# Approximate values from a learned model for possibly hypothetical materials (not calculations)

R-3m PdCoO2(01-12) on I-4 Zr3Te(110) by ML-r2SCAN+rVV10 (remark: this method failed a lab check) -> ideal work of separation (W_sep) 4.20 J/m2
Fd-3m MgAl2O4 (100) covered by I-42d AgGaTe2 (110) by ML-r2SCAN+rVV10 (remark: this method failed a lab check) -> ideal work of separation (W_sep) 1.02 J/m2
Fm-3m ScAs (100) covered by Fm-3m CaF2 (110) by ML-r2SCAN+rVV10 (remark: this method failed a lab check) -> ideal work of separation (W_sep) 0.73 J/m2
I41/amd ZrSiO4 (100) covered by I4/mcm Pt3Ge (101) by ML-r2SCAN+rVV10 (remark: this method failed a lab check) -> ideal work of separation (W_sep) 0.97 J/m2
P63/mmc GaSe(0001) on C2/m NbSb2(001) by ML-r2SCAN+rVV10 (remark: this method failed a lab check) -> ideal work of separation (W_sep) 0.76 J/m2
R-3m Ba2NF (10-14) covered by P42/mnm SnO2 (100) by ML-r2SCAN+rVV10 (remark: this method failed a lab check) -> ideal work of separation (W_sep) 1.14 J/m2
Fm-3m Al(110) on Pm-3m TmIn3(100), fit 4 by ML-r2SCAN+rVV10 (remark: this method failed a lab check) -> ideal work of separation (W_sep) 1.76 J/m2
Pm-3m SrHg (100) covered by P41212 SiO2 (100) by ML-r2SCAN+rVV10 (remark: this method failed a lab check) -> ideal work of separation (W_sep) 2.78 J/m2
F-43m InP (111)A covered by P63/mmc Tl (0001), fit 3 by ML-r2SCAN+rVV10 (remark: this method failed a lab check) -> ideal work of separation (W_sep) 0.91 J/m2
R-3m B6O (0001) covered by C2/m Sr2Ru3O10 (10-1), fit 3 by ML-r2SCAN+rVV10 (remark: this method failed a lab check) -> ideal work of separation (W_sep) 4.48 J/m2
F-43m GaSb (111)A covered by P-6m2 TaN (10-10) by ML-r2SCAN+rVV10 (remark: this method failed a lab check) -> ideal work of separation (W_sep) 0.89 J/m2
Pbcn Mo2C (010) covered by Im-3m Li (110) by ML-r2SCAN+rVV10 (remark: this method failed a lab check) -> ideal work of separation (W_sep) 2.68 J/m2
P21/c La2SiO5 (010) covered by I4/mmm Ca2ZnN2 (001) by ML-r2SCAN+rVV10 (remark: this method failed a lab check) -> ideal work of separation (W_sep) 0.90 J/m2
Pnma NdScO3(001) on P-3m1 AgScSe2(10-10) by ML-r2SCAN+rVV10 (remark: this method failed a lab check) -> ideal work of separation (W_sep) 1.46 J/m2
P-6c2 BaTiSi3O9 (0001) covered by P63/mmc Ti (10-11) by ML-r2SCAN+rVV10 (remark: this method failed a lab check) -> ideal work of separation (W_sep) 3.47 J/m2
P63/mmc MoTe2 (0001) covered by I4/mmm WSi2 (110) by ML-r2SCAN+rVV10 (remark: this method failed a lab check) -> ideal work of separation (W_sep) 0.87 J/m2
P42/mnm MgF2 (100) covered by Im-3m Ta (100), fit 2 by ML-r2SCAN+rVV10 (remark: this method failed a lab check) -> ideal work of separation (W_sep) 0.83 J/m2
P-3m1 Ge2As2Te5 (0001) covered by P63/mmc MoS2 (0001) by ML-r2SCAN+rVV10 (remark: this method failed a lab check) -> ideal work of separation (W_sep) 0.30 J/m2
Fm-3m NbN (100) covered by Pm-3m Cu3Au (100) by ML-r2SCAN+rVV10 (remark: this method failed a lab check) -> ideal work of separation (W_sep) 2.17 J/m2
C2/c PrNbO4 (010) covered by F-43m NiMnSb (100) by ML-r2SCAN+rVV10 (remark: this method failed a lab check) -> ideal work of separation (W_sep) 1.18 J/m2
R-3m Sb2Te3 (0001) covered by P63/mmc AgCoO2 (0001) by ML-r2SCAN+rVV10 (remark: this method failed a lab check) -> ideal work of separation (W_sep) 1.28 J/m2
P6322 SrTa4O11 (11-20) covered by P63/mmc Pt2B (10-10) by ML-r2SCAN+rVV10 (remark: this method failed a lab check) -> ideal work of separation (W_sep) 1.42 J/m2
P4/nmm TmOI (001) covered by Fm-3m CaF2 (111) by ML-r2SCAN+rVV10 (remark: this method failed a lab check) -> ideal work of separation (W_sep) 0.22 J/m2
R-3m UO2F2 (0001) covered by P-6m2 GaSe (0001) by ML-r2SCAN+rVV10 (remark: this method failed a lab check) -> ideal work of separation (W_sep) 0.17 J/m2